Approximate values: calculated results with some random noise added.

This section concerns 1L-WTeSe/1L-HfS$_{2}$, whose conduction band offset of WTeSe with respect to HfS$_{2}$ in approximate r2SCAN+rVV10 with HSE06 band edges is 0.91 eV.
The approximate r2SCAN+rVV10 data give the separation work for Fd$\bar{3}$m C(110) covered by F$\bar{4}$3m ScNiBi(110) as 3.06 J m⁻².
Approximate r2SCAN+rVV10 with HSE06 band edges valence band offset of SiO$_{2}$ with respect to ZrO$_{2}$ for P3$_{2}$21 SiO$_{2}$(10$\bar{1}$0) on top of Fm$\bar{3}$m ZrO$_{2}$(110): -0.4 eV.
The approximate HSE06 number for the dopant energy on the Ga sublattice deep inside GaAs, relative to the primary interface site of Mg in place of Al or Ga at the interface of Al0.5Ga0.5As on GaAs(001) (1.56×10¹⁴ per cm²) is about 0.00 eV.
In the case of C_N at the In$_{0.25}$Ga$_{0.75}$N/GaN(0001) interface (2D concentration of 2.85×10¹⁴ atoms per cm²), the partition energy E$_{part}$ (in In$_{0.25}$Ga$_{0.75}$N − in GaN) from approximate HSE06 is about -0.11 eV.
Approximate r2SCAN | Ar migration by the interstitial mechanism in InGaZnO4 (P2/m, ordered crystalline, charge 0) | activation barrier for migration along the (0 0 1) plane (upper bound) | about 1.32 eV
We consider Ca on Al's site next to Ca on Al's site in alpha-Al2O3 (R-3c), for which the approximate HSE06 binding energy E$_{b}$ (energy cost of separating the pair) for neutral defects is about 0.8 eV.
We report the approximate HSE06 metastable (−/0) defect level below the bottom of the conduction band for hydrogen in an interstitial position complexed with a germanium dopant on a lanthanum site in A-La$_{2}$O$_{3}$ (remark: the host may rearrange around Ge_La–H_i(0)) as about 0.5 eV.
[approximate r2SCAN+rVV10 with HSE06 band edges] The electron injection barrier for tetragonal zirconia-type ZrO$_{2}$(101) covered by Re(0001) is 1.68 eV.
